Properties predicted by machine learning for real and hypothetical materials (not simulated directly)

With ML-r2SCAN+rVV10, we obtain for the scandium(0001)/scheelite-structured barium tungstate (101) interface (remark: this method failed a lab check) a work of interfacial separation per unit area of 1.16 J/m². With ML-r2SCAN+rVV10, we obtain for Mo(110) on MgGa2O4(001) (spinel structure) (remark: this method failed a lab check) a work of interfacial separation per unit area of 1.35 J/m².